Approximate values: calculated results with some random noise added.

Result for C on Si's site next to P on Ge's site in zinc-blende SiGe (F-43m, an ordered alloy) (remark: C_Si–P_Ge(0) can rearrange into a lower defect; C_Si(0) can rearrange into a lower defect), approximate HSE06 level, binding energy (positive if they attract) (between neutral defects): 0.06 eV.
The table lists the approximate HSE06 + spin-orbit coupling hole barrier from the first layer into the second for Hg0.1875Cd0.8125Se0.875Te0.125/Al0.8125Ga0.1875Sb on GaSb(110) as about -0.81 eV.
[approximate r²SCAN] The free energy of segregation to grain boundaries for the Te impurity in Mo at T = 500 K is -1.23 eV.
Entry for a B dopant on a Si site adjacent to a Ge dopant on a Si site in 4H-silicon carbide (P63mc, #186): approximate HSE06 binding energy (positive if they attract) (between neutral defects) = -0.79 eV.
Method: approximate r²SCAN; property: lowest energy found relative to the nearest pair (charge 0, 4.52 Å apart); structure: a F dopant on an O site adjacent to a Lu dopant on a Hf site in monoclinic hafnium dioxide; value: 0.2 eV.
With exchange and correlation described by approximate HSE06, the transition level above valence band (+1/0) for a Hf dopant on an Al site adjacent to an O dopant on a N site in wurtzite aluminum nitride is 4.5 eV.
In the approximate HSE06 (VASP, unrelaxed, k points: 2) description of P_Si at the a-Ti0.50Si0.50/Si contact (sample 7, plane 2, site 2, neighbours: 1 Ti, 4 Si), the segregation energy from the bulk is -0.61 eV.
The table lists the approximate r²SCAN binding energy (positive if they attract) (N_O(+1) + v_Zn(0) → N_O–v_Zn(+1)) for a N dopant on an O site adjacent to the Zn vacancy in wurtzite zinc(II) oxide (P63mc, #186) (remark: N_O–v_Zn can rearrange into a lower defect) as about 2.03 eV.
For reference, the approximate HSE06 transition level below conduction band (+2/+1) for a Sc dopant on a Mg site adjacent to the O vacancy in magnesia (Fm-3m, #225) is about 3.96 eV.
Within approximate r²SCAN, the upper bound on the migration barrier (in all three dimensions) for interstitial W (W(i)) diffusion in zirconium orthosilicate (I41/amd, #141, zircon-type, q=+2, unpaired electrons: 2) (remark: If the spin changes on the way, to 0 unpaired electrons, the barrier in r2SCAN could be as low as 0.99 eV; If the spin changes on the way, to 0 unpaired electrons, the barrier in HSE06 could be as low as 1.05 eV) comes to 3.47 eV.
The value we adopt for the approximate PBE0 transition level above valence band (-1/-2) of a B dopant on a Si site adjacent to a C dopant on a Si site in beta-silicon nitride is about 5.19 eV.
